Surrogate-model predictions (not first-principles results).

Na3YGd2Te6 in I-4m2, no. 119 / ML-r2SCAN shifted to the HSE06 gap with spin–orbit coupling / direct-transition absorption onset at α = 10 × 10⁴ cm⁻¹ 2.54 eV